Machine-learning estimates, not calculations

According to ML-estimated HSE06, Te_O-Al_Zr in monoclinic ZrO2 has a binding energy of the complex (energy cost of separating the pair) for Al_Zr⁻¹ + Te_O⁺⁴ -> (Al_Zr–Te_O)⁺³ of 3.31 eV.